Machine-learning estimates, not calculations

The Mn_Hf-Na_i complex in polar orthorhombic HfO2 was studied in surrogate HSE06 (remark: shallow levels aren't counted), where its thermodynamic +1/0 level above the valence band equals 1.86 eV.